The following values are all machine-learning estimates of the named functional's results, rather than calculations or measurements. Some random noise has been added.

According to ML-predicted r2SCAN, the interfacial segregation energy for an extra F atom between lattice sites at the boundary between Si(110) and a film of YAu (remark: an idealized interface) equals -1.96 eV.
The value we adopt for the ML-predicted r2SCAN segregation energy (negative when the best interface site is more stable than a site inside the semiconductor) of Cr at an interstitial site at the interface of Mo on SiGe(110) (remark: an idealized interface) is -2.7 eV.
Method: ML-predicted HSE06; property: defect-pair binding energy; structure: the nearest-neighbour configuration of one Fe atom in place of a host Sc atom and the As_Sc substitutional defect in Sc2O3 (Ia-3) (remark: all defects neutral); value: about 0.8 eV.
With the ML-predicted r2SCAN functional, the segregation energy (negative when the best interface site is more stable than a site inside the semiconductor) for an extra Al atom between lattice sites sitting between the amorphous Ta0.6Si0.4O2.3 film and the Si(001) surface (remark: an idealized interface; a learned potential made the glass) works out to -3.51 eV.
Going by ML-predicted r2SCAN, the segregation energy (negative when the best interface site is more stable than a site inside the semiconductor) for Be occupying one Si site at the interface of Si(001) with an overlayer of amorphous In0.8Nb0.2O1.7 (remark: an idealized interface; a learned potential made the glass) should be about -1.9 eV.
Based on ML-predicted HSE06, the binding energy (energy released when two neutral defects form a neutral pair) for a complex of a single Se atom replacing P and Si at a site normally held by P at nearest-neighbour separation in zinc-blende InP is estimated at about 1.2 eV.
The defect binding energy (pair and separate parts all uncharged, positive means bound) for interstitial Sc adjacent to the Nb interstitial in SiGe, ordered as zinc blende (the real alloy is random), according to ML-predicted HSE06, is about 1.4 eV.
